We used a machine-learned model to estimate what the named method would give for every value below; these are not calculations or measurements. Some random noise has been added.

At the ML-estimated HSE06 level, the interstitial detachment energy (cost of moving the added interstitial far from the cluster, all species neutral) for the complex formed when an interstitial Cr atom joins a vacant site bordered by one Sn in substitutional positions in Si (Fd-3m) is 2.0 eV.
Checked the ML-estimated HSE06 interstitial binding energy (relative to the existing neutral cluster and a distant neutral interstitial, positive if bound) for one Pt atom in an interstitial position held at a dopant-vacancy complex of composition Al4V in germanium and got 3.92 eV.
The ML-estimated HSE06 pair binding energy (neutral charge states, negative if unbound) for the first-neighbour pair formed by a single Li interstitial and the Cl_Ge substitutional defect in germanium is 1.1 eV.
System: the nearest-neighbour pair of the Ta interstitial and substitutional Bi on the Si site in silicon; functional: ML-estimated HSE06; neutral-pair binding energy (positive when the pair is more stable than its separate neutral parts): 0.1 eV.
Checked the ML-estimated HSE06 defect binding energy (pair and separate parts all uncharged, positive means bound) for an extra O atom between lattice sites with the F-on-Ge substitution as its nearest neighbour in SiGe and got about 2.38 eV.
Method: ML-estimated HSE06; property: neutral-interstitial binding energy; structure: Cu at an interstitial site bound to the GeV complex in Si; value: 4.1 eV.
[ML-estimated HSE06] The pair stabilization energy (energy saved by combining two neutral defects into a neutral complex) for Ge containing substitutional As and an interstitial Pd atom as nearest neighbours is 0.3 eV.
For the interstitial trapping energy for the defect in Ge (Fd-3m) made by adding an extra Ta atom between lattice sites to a single SiV defect (remark: all defects neutral), the ML-estimated HSE06 value is 4.0 eV.
ML-estimated HSE06 | the defect in germanium made by adding one Ni atom in an interstitial position to a vacancy whose nearest neighbours include four Ga | interstitial detachment energy (cost of moving the added interstitial far from the cluster, all species neutral) | about 2.1 eV
The predicted neutral-pair binding energy (positive when the pair is more stable than its separate neutral parts) for a single Fe interstitial next to the Cr interstitial in germanium, using ML-estimated HSE06, is 1.9 eV.
For a single Ru atom replacing Ge directly beside one W atom in an interstitial position in SiGe, the association energy (energy released on pairing, with all species neutral) at the ML-estimated HSE06 level of theory is about 1.8 eV.
In the case of a defect pair in SiGe, ordered as zinc blende (the real alloy is random) with F occupying one Si site next to Se at a site normally held by Si, the binding energy (cost of moving the two defects far apart, all species neutral) from ML-estimated HSE06 is about 1.3 eV.
We report the ML-estimated HSE06 overall cluster binding energy (all species neutral, positive when more stable than the fully separated parts) for a vacant site bordered by two B and one Mg in substitutional positions in Ge as 2.0 eV.
